Surrogate-model predictions for materials that may not exist (not first-principles results):

[ML-r2SCAN] AcLiGa in P6̄2m, hexagonal: density of states at the Fermi level = 0.690 per eV per atom
[ML-r2SCAN] CaPdNi in Cmcm: density of states at the Fermi level = 0.569 per eV per atom
[ML-r2SCAN] CaCu₂Rh in P6₃/mmc, hexagonal: density of states at the Fermi level = 0.417 per eV per atom
[ML-r2SCAN] Pr2Ru2Ga in C2/c: density of states at the Fermi level = 0.516 per eV per atom